Estimated by a model fitted to DFT

| formula | symmetry | system | functional | binding energy with the Fermi level at the conduction band's bottom [eV] |
|---|---|---|---|---|
| anatase TiO2 | I41/amd | complex of a Lu_Ti substitution and a Si_Ti substitution | estimated HSE06 | 0.14 |